Machine-learning estimates, not calculations

We ran ML-estimated r2SCAN+rVV10 on Pnma LaInO3(100) on Pna21 BiInO3(100) and found that its work of separation is 2.5 J/m².
We ran ML-estimated r2SCAN+rVV10 on a film of Al(100) [Fm3̄m] on PbF₂(111) [Fm3̄m] (remark: this method failed a lab check: work of separation) and found that its work of separation is 0.8 J/m².
We ran ML-estimated r2SCAN+rVV10 on a film of Ru₂Si(010) [Pnma] on AlTi₄N₃(0001) [P6₃/mmc] and found that its work of separation is 5.6 J/m².
When a film of TaB(111) [Cmcm] on GeTe(112̄0) [R3m] is calculated with ML-estimated r2SCAN+rVV10 (remark: this method failed a lab check: work of separation), the work of separation is 2.1 J/m².
We ran ML-estimated r2SCAN+rVV10 on a film of Nb₂AlC(0001) [P6₃/mmc] on ZnV₂O₆(001) [C2/m] (remark: this method failed a lab check: work of separation) and found that its work of separation is 3.1 J/m².
When a film of Ag(110) [Fm3̄m] on TiSi₂(010) [Fddd] is calculated with ML-estimated r2SCAN+rVV10, the work of separation is 1.9 J/m².
When a film of HfO₂(110) [Fm3̄m] on CuBSe₂(101) [I4̄2d] is calculated with ML-estimated r2SCAN+rVV10, the work of separation is 1 J/m².
When F-43m CuBr(110) on I-42d CdSiAs2(110) is calculated with ML-estimated r2SCAN+rVV10, the work of separation is 0.8 J/m².